formula; symmetry; system; functional; result
CsH2PO4; #43; at T = 300 K; ML-r2SCAN; isotopically pure κph 1.03 W/m-K
Pd5Cu2Al; #65; -; ML-r2SCAN; ρ(300 K) 6.2 μΩ·cm